Estimated by a model fitted to DFT

{"formula": "α-quartz SiO2", "sg": "P3221", "case": "As on Si's site next to interstitial Na", "xc": "estimated HSE06", "charge-conserving binding energy for As_Si(0) + Na_i(+1) → As_Si–Na_i(+1) [eV]": 0.32}
{"formula": "bixbyite In2O3", "sg": "Ia-3", "case": "N on O's site next to P on O's site", "xc": "ML-estimated HSE06", "energy lowering upon pairing, N_O(+2) + P_O(+3) → N_O–P_O(+5) [eV]": 1.62}